Estimates, from a fitted model

compound | ML-estimated melting point [K]
PdFe2, 1533
intermetallic Os0.8Fe0.2, 2632
intermetallic LaIn [I41/amd], 1459
As1 Li6 N3 S1, 1254
Te0.92O0.08, 644
Cs3LaMo3N3Cl15, 613
intermetallic Ni5Sn, 1429
calcium germanide (CaGe5), 826
intermetallic GdMo, 1550
cobalt chloride (CoCl3), 515
B2 Pd3, 1415
Tl3PS3, 641
erbium tin fluoride (Er2SnF2), 1562
rubidium bromide (RbBr2), 588
Pd0.85In0.15, 1580
intermetallic PrIn5Ni, 1166
H2 Hf3 K1 N5, 1652
Ga1 Pt1 Si1, 1177
intermetallic Cs0.92K1.08 [Im-3m], 329
La2 Mn3 S12 Sb4, 1166
holmium niobium bromide (HoNb3Br18), 629